A fitted model's guesses for known or invented materials (not calculations):

With ML-r2SCAN meta-GGA, we obtain for AlIn₂RhZr₃Si₂ (Amm2) a plasma frequency of 2.49 eV. With ML-r2SCAN+rVV10, we obtain for tetragonal FePd(001) on top of cubic AlAs(110) (remark: this method failed a lab check) a work of separation of 2.30 J/m². With ML-r2SCAN meta-GGA, we obtain for dilute-limit P incorporation in In (I4₁/amd) a heat of solution from its element of 0.76 eV. Calculations on amorphous B₄₅.₅O₂₇.₃N₂₇.₃ with ML-r2SCAN+rVV10 (remark: a learned potential made the glass) yield a density of 2.10 g/cm³. Calculations on a film of tetragonal MnIr(112) on tetragonal MgGeAs₂(100) with ML-r2SCAN+rVV10 with HSE06 band edges (remark: this method failed a lab check) yield an electron barrier of 0.98 eV. Calculations on TaCr₃Cu₂S₈ (Pmna) with ML-r2SCAN meta-GGA yield a formation energy of -0.96 eV/atom. With ML-r2SCAN+rVV10, we obtain for TiTe2 (I-42d) (remark: without LO-TO splitting) a highest zone-center phonon of 290 cm-1. With ML-r2SCAN meta-GGA, we obtain for amorphous B16Se84 (remark: a learned potential made the glass) a static dielectric constant of 7.8. Calculations on a MgSrF₄(001) slab (I4₁/a) (from the bulk band edges) with ML-HSE06 hybrid DFT yield an ionization potential of 10.24 eV. Calculations on Ba0.5Sr0.5Sn0.25Ge0.75O3/KNbO3 on PrScO3(001) with an ML model of a dielectric-dependent hybrid with spin–orbit coupling (remark: this method failed a lab check) yield an electron barrier from the first layer into the second of 0.75 eV. Calculations on TaBO4 (I-4) with ML-r2SCAN meta-GGA (remark: without LO-TO splitting) yield a highest zone-center phonon of 1093 cm-1. With ML-r2SCAN+rVV10, we obtain for the Ta(110)–1L-antimonene interface a unrelaxed work of separation of 1.82 J/m². Calculations on Pnma CaTiO3(001) on P-4m2 AlGaAs2(112) [zincblende (110)] with ML-r2SCAN+rVV10 (remark: this method failed a lab check) yield a work of separation of 1.45 J/m². With ML-r2SCAN meta-GGA, we obtain for SiO₂/HfO₂ (amorphous, oxide dipole layer with Cs/Sr = 50/50) (remark: a learned potential made the glass; this method failed a lab check; the HfO2 is largely crystalline) a threshold shift of -1.793 V. Calculations on a ZnCdSe₂(010) slab (Cm) (from the bulk band edges) with ML-r2SCAN+rVV10 yield an ionization potential of 5.88 eV. Calculations on La2Cu3Sn3 (Pmmm) with ML-r2SCAN meta-GGA yield a shear modulus of 36.1 GPa.